Machine-learning estimates, not calculations

formula & method & ideal work of separation [J/m2] \\
\hline
Fm-3m YSe(100) on P63/mmc Zn(0001) & ML-r2SCAN+rVV10 & 1.2 \\
A15 Cr3Si (111)/hexagonal YGa2 (0001) interface & ML-r2SCAN+rVV10 & 3.4 \\